Learned estimates of DFT results for possibly hypothetical materials (not simulated directly)

V2WGe6 (space group C222) / ML-DFT-r2SCAN / plasma frequency ω$_{p}$ 2.05 eV
ZrNi$_{2}$Si$_{2}$/InAs(001) contact / ML-r2SCAN with HSE06 band edges (remark: this method failed a lab check) / φ$_{Bn}$ -0.34 eV